# Values estimated by a neural network for known or invented materials

With ML-r2SCAN+rVV10, we obtain for hexagonal Co (10-10)/TiN (100) a contact potential of 2.01 eV.